Estimates for ideal, clean interfaces

Within ML-estimated r2SCAN+rVV10, an orthorhombic ZrTe$_{5}$(021)/hexagonal YSi$_{2}$(10$\bar{1}$1) stack is found to have a work of separation of 0.8 J m-2.
an orthorhombic GeSe(001)/half-Heusler TaRuSb(110) stack was studied in ML-estimated r2SCAN+rVV10, where its work of separation equals 1.66 J m-2.